According to ML-r2SCAN, a (100) slab of C3Cr2La2 [C2/m] has an isotropic surface stress f (tensile positive) of 0.67 N/m.